Formula	Symmetry	System	Theory	Work function [eV]
Y8C3N2	C2/m	(101) surface	ML-r2SCAN meta-GGA	2.87